Estimates from a network trained on simulations (not simulated directly):

[ML-r2SCAN] monoclinic K2MgPd2O6 (C2/m), (001) surface, from the bulk band edges: ionisation energy = 1.82 eV
[ML-HSE06] orthorhombic Li2V2O6·2H2O (Pnma), (011) surface, from the bulk band edges: ionisation energy = 8.49 eV
[ML-r2SCAN] orthorhombic TlNO3 (Pnma), (011) surface, from the bulk band edges: ionisation energy = 6.55 eV
[ML-HSE06] rhombohedral Sr7Zr(BO3)6 (R-3), (0001) surface, from the bulk band edges: ionisation energy = 6.23 eV
[ML-HSE06] monoclinic GeSiO4 (P21), (101) surface, from the bulk band edges: ionisation energy = 9.95 eV
[ML-HSE06] triclinic SrAg2F6 (P-1), (011) surface, from the bulk band edges: ionisation energy = 8.96 eV
[ML-HSE06] orthorhombic Na2Pd3S4 (Fmmm), (011) surface, from the bulk band edges: ionisation energy = 5.30 eV
[ML-HSE06] orthorhombic Ba2In5Sb5 (Pnma), (001) surface, from the bulk band edges: ionisation energy = 3.93 eV
[ML-r2SCAN] tetragonal Mg7SnMo16O32 (I-42m), (102) surface, from the bulk band edges: ionisation energy = 4.51 eV
[ML-r2SCAN] monoclinic Rb2Y2BeB8H34 (P21), (20-1) surface, from the bulk band edges: ionisation energy = 7.73 eV
[ML-HSE06] CsY3Hf2O9 (R-3m), (11-23) surface, from the bulk band edges: ionisation energy = 6.34 eV
[ML-HSE06] orthorhombic Ca2ZnSeTe2 (Cmc21), (110) surface, from the bulk band edges: ionisation energy = 5.67 eV
[ML-r2SCAN] monoclinic YSc3(BO3)4 (C2/c), (10-2) surface, from the bulk band edges: ionisation energy = 7.25 eV
[ML-HSE06] cubic Pb(CO3)2 (Pa-3), (210) surface, from the bulk band edges: ionisation energy = 9.15 eV
[ML-r2SCAN+U] YCrGeO5 (Pbam), (011) surface, from the bulk band edges: ionisation energy = 5.80 eV
[ML-HSE06] Ba3CaPdO6 (R-3c), (11-20) surface, from the bulk band edges: ionisation energy = 4.03 eV
[ML-r2SCAN] rhombohedral La6MoO12 (R-3), (10-11) surface, from the bulk band edges: ionisation energy = 5.67 eV
[ML-r2SCAN] double perovskite Sr2YTaO6, (10-1) surface, from the bulk band edges: ionisation energy = 6.18 eV
[ML-r2SCAN] TlLiS (Pnma), (001) surface, from the bulk band edges: ionisation energy = 4.14 eV
[ML-r2SCAN+rVV10] rhombohedral CsSmSe2 (R-3m), (10-14) surface, from the bulk band edges (remark: 4f levels left out): ionisation energy = 4.62 eV
[ML-HSE06] cubic AgFeCr4S8 (F-43m), (110) surface, from the bulk band edges: ionisation energy = 6.23 eV
[ML-r2SCAN] orthorhombic Sr2LaScO5 (P21212), (001) surface, from the bulk band edges: ionisation energy = 4.60 eV
[ML-r2SCAN+U] orthorhombic Mn3V2O8 (Cmc21), (110) surface, from the bulk band edges: ionisation energy = 6.51 eV
[ML-r2SCAN+U] SrCoSi2O6 (C2/c), (11-1) surface, from the bulk band edges: ionisation energy = 5.61 eV